Surrogate-model predictions

[estimated r2SCAN+rVV10] Im-3m Mo(110) on Pnma GeSe(001) (remark: this method failed a lab check: work of separation): work of separation = 2.61 J/m²
[estimated r2SCAN+rVV10] GaSe(0001) [P6_3/mmc]/cubic ZnS(111)A interface: work of separation = 0.23 J/m²
[estimated r2SCAN+rVV10] hexagonal Pt2Si3(0001)/rhombohedral NaErS2(0001) interface (remark: this method failed a lab check: work of separation): work of separation = 0.98 J/m²
[estimated r2SCAN+rVV10] orthorhombic NiSi(011)/HfO2(001) [Pbca] interface (remark: this method failed a lab check: work of separation): work of separation = 1.52 J/m²
[estimated r2SCAN+rVV10] I-42d AgAlS2(101) on Cmc21 Sr2Nb2O7(010): work of separation = 0.62 J/m²
[estimated r2SCAN+rVV10] hexagonal Ru2B3(10-12)/hexagonal BaAg5(10-10) interface: work of separation = 2.35 J/m²
[estimated r2SCAN+rVV10] tetragonal Ta2Se(001)/cubic HfC(100) interface: work of separation = 0.91 J/m²
[estimated r2SCAN+rVV10] orthorhombic Pt2Ge3(100)/tetragonal Nb4N5(100) interface: work of separation = 2.06 J/m²
[estimated r2SCAN+rVV10] P63/mmc Ta2AlC(0001) on Pnma BaI2(100) (remark: this method failed a lab check: work of separation): work of separation = 0.92 J/m²
[estimated r2SCAN+rVV10] P21/c Pd7Se2(10-1) on I4/mcm Hf2Si(101): work of separation = 4.35 J/m²
[estimated r2SCAN+rVV10] cubic Cr(110)/hexagonal Ru(10-11) interface: work of separation = 5.36 J/m²
[estimated r2SCAN+rVV10] cubic HoTl(100)/cubic Fe(110) interface: work of separation = 3.38 J/m²
[estimated r2SCAN+rVV10] cubic PrPt2(100)/rhombohedral Ti5Al2C3(0001) interface: work of separation = 3.8 J/m²
[estimated r2SCAN+rVV10] hexagonal NbSi2(10-10)/orthorhombic Sb2Se3(100) interface (remark: this method failed a lab check: work of separation): work of separation = 1.6 J/m²
[estimated r2SCAN+rVV10] hexagonal PdTe(10-10)/orthorhombic LaScO3(100) interface (remark: this method failed a lab check: work of separation): work of separation = 0.71 J/m²
[estimated r2SCAN+rVV10] cubic LaRu2(111)/cubic LaNi2(111) interface: work of separation = 3.28 J/m²
[estimated r2SCAN+rVV10] cubic Ti2C(111)/orthorhombic CaTi2O4(010) interface: work of separation = 4.31 J/m²
[estimated r2SCAN+rVV10] cubic PrCd(111)/cubic AuZn(110) interface: work of separation = 2.2 J/m²
[estimated r2SCAN+rVV10] rhombohedral AlF3(10-14)/orthorhombic P2O5(100) interface: work of separation = 0.87 J/m²
[estimated r2SCAN+rVV10] R-3c GaF3(01-12) on P4/nmm SmSF(001): work of separation = 0.64 J/m²
[estimated r2SCAN+rVV10] Mg(0001) on ReB2(10−10) (rhenium diboride structure) (remark: this method has passed no lab check, and failed one on pairs that react): work of separation = 3.05 J/m²
[estimated r2SCAN+rVV10] tetragonal Sn(110)/tetragonal IrO2(110) interface: work of separation = 2.26 J/m²
[estimated r2SCAN+rVV10] hexagonal Dy(0001)/cubic Nb3Te(111) interface: work of separation = 2.97 J/m²
[estimated r2SCAN+rVV10] Cmcm YGe3(010) on P63/mcm Hf5Ge3(10-10): work of separation = 3.46 J/m²
[estimated r2SCAN+rVV10] Sc(0001) on Ti-ended PbTiO3(100) (tetragonal perovskite structure) (remark: this method failed a lab check: a work of adhesion's change between two substrates): work of separation = 3.04 J/m²
[estimated r2SCAN+rVV10] Fd-3m LaNi2(111) on Cmcm YGe(001): work of separation = 1.91 J/m²
[estimated r2SCAN+rVV10] hexagonal MnSb(10-10)/orthorhombic CsPbBr3(010) interface (remark: this method failed a lab check: work of separation): work of separation = 0.41 J/m²
[estimated r2SCAN+rVV10] Pm-3m LiTl(111) on Fm-3m Pt(111): work of separation = 3.07 J/m²
[estimated r2SCAN+rVV10] I4/m Nb4N5(001) on Fm-3m ErSb(100): work of separation = 1.45 J/m²
[estimated r2SCAN+rVV10] hexagonal AlN(10-10)/tetragonal Bi2MgO6(100) interface: work of separation = 2.8 J/m²
[estimated r2SCAN+rVV10] monoclinic Ni3Sn4(001)/tetragonal Ba4Sb2O(001) interface (remark: this method failed a lab check: work of separation): work of separation = 0.92 J/m²
[estimated r2SCAN+rVV10] P63/mmc SrCuAs(11-20) on P63/mmc SrIn2P2(0001): work of separation = 1.69 J/m²